compound  symmetry  system  method  result
NpSr2S4  No. 55  T = 300 K  ML-r2SCAN+rVV10  frequency ω at which the normalized cumulative κ_L reaches 50% 46.2 cm-1
Sn2Ga2Sc3  No. 71  -  ML-r2SCAN  lowest free-carrier plasma energy 2.77 eV
ReW3  No. 223  -  ML-r2SCAN  Debye temperature from the mean phonon frequency 292 K
FePtGe2  Pmc21  -  ML-r2SCAN  real relative permittivity (n² − k²) at 633 nm 7.2
C13H18BrNO2  No. 2  -  ML-HSE06  predicted E_g^SOC 4.14 eV
YFe(PO4)2  C2/m  -  ML-r2SCAN  frequency of the highest polar LO mode 1221 cm-1
Ga8Rh2Bi  C2/m  -  ML-r2SCAN  ε_2^inter(1.25 eV) 41.3
PtK2F2Br4  No. 139  -  ML-r2SCAN+rVV10  in-plane (ab) hole effective mass 1.79 m₀